Surrogate-model predictions

B1 neodymium monotelluride (100) with an orthorhombic tungsten diphosphide (021) overlayer
functional: estimated r2SCAN+rVV10
work of separation W_sep: 1.7 J/m²